K2SnCl6(111)/BaSiF6(11-20) interface | ML-r2SCAN+rVV10 (remark: this method failed a lab check) | work of separation 0.29 J/m²